ML estimates for known or invented materials.

We ran ML-r²SCAN with HSE06 band edges on substitutional Sn on the In site in ordered In0.5Al0.5P (space group I-42d) (under the most favorable growth conditions for the defect) (remark: further charges may be stable) and found that its defect formation energy at mid-gap is 0.14 eV.

When substitutional Sr on the Ag site in AgSe2Tm (space group P212121) (under the most favorable growth conditions for the defect) is calculated with ML-r²SCAN with HSE06 band edges (remark: further charges may be stable), the defect formation energy at mid-gap is 1.61 eV.

We ran ML-r²SCAN with HSE06 band edges on substitutional F on the O site in La2O7Zr2 (space group C2/m) (under the most favorable growth conditions for the defect) (remark: further charges may be stable) and found that its defect formation energy at mid-gap is -0.97 eV.

We ran ML-r²SCAN with HSE06 band edges on Tm on Te's site in Tm2TeO6 (space group P321) (in the growth that favours it most) (remark: further charges may be stable) and found that its defect formation energy at mid-gap is 4.54 eV.

When substitutional Eu on the Na site in Fr6GaNa3Sb4 (space group P63/mmc) (under the most favorable growth conditions for the defect) is calculated with ML-r²SCAN+rVV10 with HSE06 band edges (remark: further charges may be stable), the defect formation energy at mid-gap is 0.26 eV.

We ran ML-r²SCAN with HSE06 band edges on substitutional As on the S site in Li4P2S6 (space group P-3m1) (under the most favorable growth conditions for the defect) (remark: further charges may be stable) and found that its defect formation energy at mid-gap is 1.59 eV.

We ran ML-r²SCAN with HSE06 band edges on K on the Na site in KNaO5TaY (space group P4/nmm) (under the most favorable growth conditions for the defect) (remark: further charges may be stable) and found that its defect formation energy at mid-gap is 0.75 eV.

When N on Ca's site in C10H20CaN2O8S2 (space group P-1) (in the growth that favours it most) is calculated with ML-r²SCAN with HSE06 band edges (remark: further charges may be stable), the defect formation energy at mid-gap is 3.41 eV.

We ran ML-r²SCAN+rVV10 with HSE06 band edges on Si vacancy in Cu2SiS3 (space group P31) (in the growth that favours it most) (remark: further charges may be stable) and found that its defect formation energy at mid-gap is 1.76 eV.

We ran an ML model of the study of a defect (r²SCAN+rVV10, against HSE06's band edges) on the Ag interstitial in AsCu3S3 (space group P213) (remark: further charges may be stable) and found that its defect formation energy at mid-gap under the most favorable growth conditions is 1.37 eV.

We ran ML-r²SCAN with HSE06 band edges on substitutional Ag on the Mg site in BaF4Mg (space group Cmc21) (under the most favorable growth conditions for the defect) (remark: further charges may be stable) and found that its defect formation energy at mid-gap is 0.16 eV.

When Mn on Hf's site in HfTiO4 (space group I41/a) (in the growth that favours it most) is calculated with ML-r²SCAN with HSE06 band edges (remark: further charges may be stable), the defect formation energy at mid-gap is 1.03 eV.